{"compound": "Co16Pt7Rh", "space_group": "Immm", "method": "ML-r2SCAN", "bare plasma frequency ωpl [eV]": 5.31}
{"compound": "rhombohedral AlGeS3", "space_group": "R-3, rhombohedral", "method": "ML-r2SCAN", "formation energy from the elements [eV per atom]": -0.78}
{"compound": "VInTe2O2", "space_group": "P1", "method": "ML-r2SCAN", "estimated bandgap [eV]": 0.00}
{"compound": "rhombohedral Tm2GeSe", "space_group": "R-3m, rhombohedral", "method": "ML-r2SCAN", "formation energy from the elements [eV per atom]": -1.61}
{"compound": "NaTm(SO4)2", "space_group": "P21/m", "method": "ML-HSE06", "remark": "4f levels left out", "estimated bandgap [eV]": 7.85}
{"compound": "orthorhombic Cu2C (011) surface", "space_group": "Pnnm, orthorhombic", "method": "ML-BEEF-vdW, on RPBE's structures", "BEEF-vdW hydrogen adsorption energy E_ads [eV]": -0.08}
{"compound": "rhombohedral Rb2Li2As (0001) surface", "space_group": "R-3m, rhombohedral", "method": "ML-r2SCAN+rVV10", "WF [eV]": 2.47}
{"compound": "tetragonal Zn15Al4O20 (110) surface", "space_group": "I-4, tetragonal", "method": "ML-r2SCAN", "surface energy σ [J m-2]": 1.02}